{"formula": "CdAl2SiN4", "sg": "No. 31", "xc": "ML-r²SCAN+rVV10", "formation enthalpy [eV per atom]": -1.2}